Neural-network predictions for known or invented materials (not calculations):

We ran ML-r²SCAN+rVV10 on Ra2SrCaTe4 in P2/m and found that its frequency of the highest longitudinal optical (LO) mode at the Γ point is 179 cm⁻¹.
We ran ML-r²SCAN on LiSnNbO5 in Pnma and found that its frequency of the highest longitudinal optical (LO) mode at the Γ point is 970 cm⁻¹.
When Sr3TlGa23As20 in P-1 is calculated with ML-r²SCAN+rVV10, the frequency of the highest longitudinal optical (LO) mode at the Γ point is 281 cm⁻¹.
We ran ML-r²SCAN on LiBa2AlS4 in P2_1/m and found that its frequency of the highest longitudinal optical (LO) mode at the Γ point is 516 cm⁻¹.